Estimated by a model fitted to DFT

Calculations on Nd2O3(0001) with a RuSi(100) overlayer with estimated r2SCAN+rVV10 yield a work of separation of 1.51 J m-2.

Calculations on P4/mmm TiAl(101) on P4/mmm CuAu(001) with estimated r2SCAN+rVV10 yield a work of separation of 3.57 J m-2.

Calculations on Nb5Se4(100) with a PdTe(10-10) overlayer with estimated r2SCAN+rVV10 yield a work of separation of 0.52 J m-2.

With estimated r2SCAN+rVV10, we obtain for Ta(110) with a V2C(110) overlayer a work of separation of 4.48 J m-2.

Calculations on t-ZrO2(101) with a Zr2Si(101) overlayer with estimated r2SCAN+rVV10 (remark: this method failed a lab check: work of separation) yield a work of separation of 1.61 J m-2.

With estimated r2SCAN+rVV10, we obtain for F-43m GaN(100) on R-3m NaScO2(10-14) a work of separation of 1.54 J m-2.

With estimated r2SCAN+rVV10, we obtain for Mg(10-10) with a Cu3Al(001) overlayer a work of separation of 2.17 J m-2.

Calculations on In(110) with a Nb3B4(001) overlayer with estimated r2SCAN+rVV10 yield a work of separation of 2.62 J m-2.

With estimated r2SCAN+rVV10, we obtain for Pm-3m YPt3(111) on Fddd Ag2SO4(001) (remark: this method failed a lab check: work of separation) a work of separation of 2.1 J m-2.

With estimated r2SCAN+rVV10, we obtain for Fe(110) in contact with TiAl-terminated Ti3AlN(111) (antiperovskite structure) (remark: this method has passed no lab check, and failed one on pairs that react) a work of separation of 4.79 J m-2.

Calculations on BiTaO4(100) with an AlB2(0001) overlayer with estimated r2SCAN+rVV10 (remark: this method failed a lab check: work of separation) yield a work of separation of 1.83 J m-2.

Calculations on Re(10-10) with a Pd7Se2(100) overlayer with estimated r2SCAN+rVV10 yield a work of separation of 3.84 J m-2.

With estimated r2SCAN+rVV10, we obtain for Pm-3m HfIr3(100) on Fddd TiSi2(111) a work of separation of 5.33 J m-2.

With estimated r2SCAN+rVV10, we obtain for Hf(0001) with a HoTl(111) overlayer a work of separation of 2.71 J m-2.

Calculations on P63/mcm Ti5Si3(10-10) on R-3m PtCoO2(0001) with estimated r2SCAN+rVV10 yield a work of separation of 7.01 J m-2.

Calculations on SiC(111)B (F-43m) with a Pd2Si(0001) overlayer with estimated r2SCAN+rVV10 (remark: this method failed a lab check: work of separation) yield a work of separation of 3.7 J m-2.

With estimated r2SCAN+rVV10, we obtain for Fm-3m Cu(100) on Pm-3m HoHg(100) a work of separation of 2.97 J m-2.

With estimated r2SCAN+rVV10, we obtain for Cmcm LaRh(001) on Pm-3m ZrRu(100) a work of separation of 3.23 J m-2.

With estimated r2SCAN+rVV10, we obtain for Li2O(111) with a Nb4AlC3(0001) overlayer (remark: this method failed a lab check: work of separation) a work of separation of 1.84 J m-2.

Calculations on I4/mmm TiAl3(001) on Fd-3m TiW(111) [bcc (111)] with estimated r2SCAN+rVV10 yield a work of separation of 3.92 J m-2.

Calculations on Fm-3m CaSe(100) on R-3m Al4C3(0001) with estimated r2SCAN+rVV10 yield a work of separation of 0.52 J m-2.

With estimated r2SCAN+rVV10, we obtain for ZrRu(111) with a Ba3SnO(100) overlayer a work of separation of 2.44 J m-2.

Calculations on Pm-3m Ni3Si(111) on P63/mmc Ti(0001) with estimated r2SCAN+rVV10 yield a work of separation of 5.18 J m-2.

With estimated r2SCAN+rVV10, we obtain for TiSi2(010) (Fddd) with a tetragonal MoO2(101) overlayer a work of separation of 2.39 J m-2.